# Values estimated by a neural network

ML-r2SCAN shifted to the HSE06 gap run on Rb3Be2PaO6 (P-3m1) finished: refractive index at 589 nm = 1.74
ML-DFT-r2SCAN run on Zr6AgCu5 (Cmmm) finished: wavelength (dip in reflectance) = 444 nm
ML-DFT-r2SCAN run on LiCuMg6Al (I41md) finished: states at Fermi level = 0.307 per eV per atom
ML-DFT-r2SCAN run on Ca2Au3P5 (Ibam) finished: resistivity times mean free path along best axis = 26.0 ×10⁻¹⁶ Ω m²
ML-DFT-r2SCAN run on BaCuRh2 (R-3m) finished: daylight through a 10 nm film = 27.5 %
ML-r2SCAN shifted to the HSE06 gap run on PrCe3S6 (Cmc21) finished: onset of direct absorption at 10 per μm = 3.39 eV
ML-r2SCAN+rVV10, against HSE06's band edges run on CaMgAl2Te2S3 (P3m1), Be_Al finished: defect's deepest level, from the nearer band edge = 0.448 eV
ML-DFT-r2SCAN run on Nb5Si4 (P6/mmm) finished: reflectance (dip in reflectance) = 45.8 %